# Neural-network predictions for possibly hypothetical materials (not calculations)

1. Rb3Gd2LaO6 in C2/m: ML-r2SCAN+rVV10 modulus of rigidity (G) 45 GPa
2. Sc2MgAu4Al in R-3m: ML-r2SCAN modulus of rigidity (G) 29 GPa
3. MnH11C10N5Cl4 in Fmm2: ML-r2SCAN+rVV10 modulus of rigidity (G) 8 GPa
4. Pt3Nb4In in P4/mmm: ML-r2SCAN modulus of rigidity (G) 86 GPa
5. Ni4SnSi3 in R3: ML-PBEsol modulus of rigidity (G) 58 GPa
6. AgAl31O48 in R3: ML-r2SCAN modulus of rigidity (G) 151 GPa
7. Mg2Ga2O5 in P-1: ML-r2SCAN modulus of rigidity (G) 77 GPa
8. UO3 in P6322: ML-r2SCAN modulus of rigidity (G) 51 GPa
9. HfIr3H in P4mm: ML-r2SCAN modulus of rigidity (G) 155 GPa
10. AgCd2InS4 in Cm: ML-r2SCAN modulus of rigidity (G) 15 GPa
11. Pd2PtLa in P4/mbm: ML-r2SCAN modulus of rigidity (G) 43 GPa
12. Hf5Zr6Zn7Cu7 in P4/mmm: ML-r2SCAN modulus of rigidity (G) 48 GPa
13. Cu2Ni3P4PdRh6 in R3m: ML-r2SCAN modulus of rigidity (G) 65 GPa
14. Zr3Zn3In5Ga9Co2Cu in Amm2: ML-r2SCAN modulus of rigidity (G) 54 GPa
15. GeBi4OsI2Br3 in I4: ML-r2SCAN+rVV10 modulus of rigidity (G) 10 GPa
16. AgYI4 in P2/m: ML-r2SCAN modulus of rigidity (G) 6 GPa